Properties predicted by machine learning for possibly hypothetical materials (not first-principles results):

We ran ML-HSE06 with spin–orbit coupling on the In₀.₃₇₅Ga₀.₆₂₅As₀.₈₁₂₅Sb₀.₁₈₇₅/In₀.₁₈₇₅Al₀.₅Ga₀.₃₁₂₅As₀.₃₁₂₅Sb₀.₆₈₇₅ interface on GaAs₀.₂₅Sb₀.₇₅(001) and found that its estimated second layer's gap is 1.14 eV.
We ran ML-r²SCAN+rVV10 shifted to the HSE06 gap on Pb₂SBr₂ [Cmcm, #63] and found that its refractive index at 589 nm is 2.74.